Estimated by a model fitted to DFT

Formula  Case  Method  Result
4H-SiC  substitutional Hf on the C sublattice paired with Si substituting for C  ML-estimated HSE06  binding energy of the +2 complex 0.77 eV
monoclinic HfO2  Se_O-Ta_Hf complex  ML-predicted HSE06  binding energy for E_F pinned at the host's own trapped hole's level -1.85 eV
Si-I  complex of O occupying one Si site and an interstitial Cl atom at nearest-neighbour separation  surrogate HSE06  complex binding energy for total charge +1 2.08 eV